Estimated by a model fitted to DFT

ML-r2SCAN+rVV10 run on R-3m Bi(0001) on Fm-3m Na2O(110) (remark: this method failed a lab check: work of separation) finished: ideal work of separation (W_sep) = 0.47 J m-2
ML-r2SCAN+rVV10 run on P63/mmc Be(0001) on P4/nmm NaMgAs(001) (remark: this method failed a lab check: work of separation) finished: ideal work of separation (W_sep) = 0.62 J m-2
ML-r2SCAN+rVV10 run on P-1 HfZrO4(001) [baddeleyite (001)] on Fm-3m NaI(100) finished: ideal work of separation (W_sep) = 0.4 J m-2
ML-r2SCAN+rVV10 run on Pm-3n Nb3Au(110) on Pc Ag2ZnSiO4(010) (remark: this method failed a lab check: work of separation) finished: ideal work of separation (W_sep) = 2.99 J m-2